A fitted model's guesses for real and hypothetical materials (not simulated directly)

Formula	Space group	Case	Functional	Remark	Result
YBiO2Cl2(110) slab	P4mm, no. 99	from the bulk band edges	ML-DFT-HSE06	-	ionization energy 7.4 eV
Sr2Zn3Ga(111) slab	Fmmm, no. 69	-	ML-DFT-PBEsol	-	work function φ 3.0 eV
Ca6In3Fe3Re3Ni2	P4/mmm, no. 123	-	ML-DFT-r2SCAN	-	estimated energy band gap 0.0 eV
Ca3VGaBr2O12	P2_1/c, no. 14	neutral O vacancy defect, O-rich regime	ML-DFT-r2SCAN	-	energy of formation 0.8 eV
Al4TlGeRhSeS9	I-4, no. 82	-	ML-DFT-r2SCAN	-	static ε_r 14
Nb	Im-3m	dilute Rh solute	ML-DFT-r2SCAN	-	dissolution energy from the elemental solute -1.4 eV
Th2Hf2Ir	I4/mmm	(103) surface	ML-DFT-r2SCAN	-	work function φ 3.4 eV
NaBrO3	P2_13, no. 198	Br–Na antisite pair, charge: 0	ML-DFT-r2SCAN	-	formation energy of a close antisite pair 2.9 eV
ZrAs on a Si(111) substrate	-	-	ML-r2SCAN with HSE06 band edges	this method failed a lab check	electron injection barrier 0.3 eV
amorphous Ge31Te29Se40	-	-	ML-r2SCAN+rVV10	a learned potential made the glass	energy of formation ΔE_f -0.1 eV atom⁻¹
Pd2SnSb3(101) slab	Pm, no. 6	-	ML-DFT-r2SCAN	-	specific surface energy 0.7 J m-2
AcHBrCl	R3m, no. 160	-	ML-r2SCAN+rVV10	-	hole mass 3.0 m_e
rhombohedral Ni3S2(01-12) deposited on rhombohedral MgAl2Se4(0001)	-	-	ML-r2SCAN+rVV10	this method failed a lab check	work of separation W_sep 0.3 J m-2
P63/mmc Tl(0001) on Fm-3m Ir(100)	-	-	ML-r2SCAN+rVV10	this method failed a lab check	work of separation W_sep 2.9 J m-2
K6Al4O3	P21/m	O and Al on each other's sites, charge: 0	ML-r2SCAN+U	-	formation energy of a close antisite pair 2.6 eV
amorphous Ta69Ti19W12	-	-	ML-DFT-r2SCAN	a learned potential made the glass	mass density ρ_m 14.4 g/cm³